crystal; theory; remark; formation energy [eV per atom]
amorphous Hf0.83Sc0.13Si0.04O1.178N0.505; ML-r2SCAN+rVV10; a learned potential made the glass; -3.08
amorphous 39.2Al2O3·46.2HfO2·14.6Nb2O5; ML-r2SCAN+rVV10; a learned potential made the glass; -3.30
amorphous Fe90Ta10 oxide; ML-r2SCAN+rVV10; a learned potential made the glass; -2.18
amorphous B58H42 (2.005 g/cc); ML-r2SCAN+rVV10; a learned potential made the glass; 0.11
amorphous 66SnO2·22WO3·12HfO2; ML-r2SCAN+rVV10; a learned potential made the glass; -2.06
amorphous Si0.53Ba0.26Ge0.21O0.475N0.844; ML-r2SCAN+rVV10; a learned potential made the glass; -1.63
amorphous PO0.515N1.324; ML-r2SCAN+rVV10; a learned potential made the glass; -1.20
amorphous Si0.62Al0.27Ca0.11O1.411N0.23; ML-r2SCAN+rVV10; a learned potential made the glass; -2.78